Approximate values from a learned model for possibly hypothetical materials:

According to ML-r2SCAN+rVV10, Li2TlScCl6 (lithium thallium scandium chloride) (R-3) has a valence-band hole effective mass of 1.37 m_0.
According to ML-r2SCAN+rVV10, a neutral tellurium vacancy defect in Mn2 Mo6 Na2 Ru1 Te12 (P63/m) (in the tellurium-rich limit) has a formation energy E_f of 2.56 eV.
According to an ML model of a learned potential, glassy 42.6Al2O3–21.3Y2O3–36.1SiO2 (mol%) has a density of 3.43 g/cm³.
At the ML-r2SCAN+rVV10 with HSE06 band edges level, BaTe(100)/ZnO(0001)A shows a valence band lineup (BaTe measured from ZnO) of 1.51 eV.
At the ML-r2SCAN with HSE06 band edges level, ZrGe on α-Ga2O3(0001) (remark: this method failed a lab check) shows an n-type SBH of 0.24 eV.
According to ML-r2SCAN+rVV10, Cd(0001) on top of MnP-type NiSi(210) (remark: this method failed a lab check) has a work of separation of 1.66 J/m2.
According to ML-DFT (r2SCAN), Sr2CaPd7B2 (strontium calcium palladium boride) (R-3m) has a Drude plasma frequency of 2.68 eV.
According to ML-r2SCAN with HSE06 band edges, a film of Ni2Si on 3C-SiC(110) (remark: this method failed a lab check) has an n-type SBH of 0.60 eV.
According to ML-DFT (r2SCAN), the Cs-Na-Pt compound CsNa3Pt4 (Cmc21) has a predicted band gap E_g of 0.00 eV.
According to ML-DFT (r2SCAN), Ag and In on each other's sites in Ba3Ag3In (Cmcm) (charge: 0) has a ΔE for site exchange of a nearby atom pair of 0.09 eV.
According to ML-r2SCAN+U and HSE06, Br1 Cl1 Ge1 O6 (Pa-3) has a static k value of 9.7.
At the ML-r2SCAN+rVV10 with HSE06 band edges level, Zr(0001) on top of ilmenite-type ZnTiO3(0001) shows an n-type SBH of 0.76 eV.